Calculated results with some random noise added

Formula & Space group & System & Method & Triple donor level (+3/+2) above E$_v$ [eV] \\
\hline
monoclinic HfO$_2$ & P2$_1$/c, no. 14 & pair made of nitrogen on the oxygen site and aluminum on the hafnium site (N$_{\mathrm{O}}$–Al$_{\mathrm{Hf}}$) & approximate HSE06 & 1.59 \\